Surrogate-model predictions

When the BiTi8O7(010) [Cmmm]/MoP(10-11) [P-6m2] interface is calculated with ML-r2SCAN+rVV10, the separation work is 2.7 J/m2.
We ran ML-r2SCAN+rVV10 on the Hf2Te(001) [C2/m]/TaRu(101) [P4/mmm] interface and found that its separation work is 2.3 J/m2.